monolayer MoTe2 on TaC(100) by ML-r2SCAN+rVV10 with HSE06 band edges (remark: this method failed a lab check) => electron barrier 0.3 eV
Mo(110)/monolayer PdSe2 junction by ML-r2SCAN+rVV10 with HSE06 band edges (remark: this method failed a lab check) => electron barrier 1.1 eV
Sb(01-12)/monolayer PdS2 junction by ML-r2SCAN+rVV10 with HSE06 band edges (remark: this method failed a lab check) => electron barrier 0.5 eV
Pb(100)/monolayer SnS2 junction by ML-r2SCAN+rVV10 with HSE06 band edges (remark: this method failed a lab check) => electron barrier 0.2 eV
ZrTe2/monolayer SnS junction by ML-r2SCAN+rVV10 with HSE06 band edges (remark: this method failed a lab check) => electron barrier 1.8 eV
monolayer MoSSe (Se side down) on Sn(101) by ML-r2SCAN+rVV10 with HSE06 band edges (remark: this method failed a lab check) => electron barrier 0.9 eV
monolayer HfS2 on PtTe2 by ML-r2SCAN+rVV10 with HSE06 band edges (remark: this method failed a lab check) => electron barrier 0.2 eV
Sn(100)/monolayer BiOI junction by ML-r2SCAN+rVV10 with HSE06 band edges (remark: this method failed a lab check) => electron barrier -0.3 eV